Machine-learning estimates, not calculations

Task: estimate the ML-predicted r²SCAN+rVV10 result for I41/amd Sn(100) on P63/mmc Mg(10-10).
Answer: ideal work of separation 1.29 J m⁻²

Task: estimate the ML-predicted r²SCAN+rVV10 result for tetragonal NbIr(101)/hexagonal Na3P(10-10) (remark: this method failed a lab check: work of separation).
Answer: ideal work of separation 1.45 J m⁻²

Q: What does ML-predicted r²SCAN+rVV10 give for cubic Ti2C(100)/orthorhombic BaAg2(112)?
A: The ideal work of separation is 1.78 J m⁻².

Q: What does ML-predicted r²SCAN+rVV10 give for hexagonal YB2(11-20)/TiSi2(111) (Fddd)?
A: The ideal work of separation is 2.93 J m⁻².